Approximate values from a learned model for materials that may not exist (not calculations):

TbAg3Pt4O12 (Im-3, No. 204) by ML-r2SCAN => bulk-to-shear modulus ratio 3.21
Sr7Y7B7WO31 (Fmm2, No. 42) by ML-r2SCAN+SOC => valence-band spin-splitting constant 0.0621 eV Å
Sr4MgTi2N6 (P31m) by ML-r2SCAN => upper limit of the phonon spectrum 808 cm⁻¹
Mn2O(PO4) (I4_1/amd, No. 141) by ML-r2SCAN+U => relative change in magnetic moment per unit volumetric strain, (dM/M)/(dV/V) 0.15
Gd2Mo3O12 (C2/c) by ML-r2SCAN => cohesion energy 6.17 eV per atom
AuTi4Y8 (C2/m) by ML-r2SCAN => imaginary part of the dielectric constant due to interband transitions at 0.5 eV 55
SrRh3Ga2 (P6/mmm, No. 191) by ML-r2SCAN => first (lowest) plasmon energy 11.5 eV
ordered NaSn0.5Ge0.5P (Pmn2_1, No. 31) by ML-r2SCAN shifted to the HSE06 gap => refractive index at 589 nm 3.81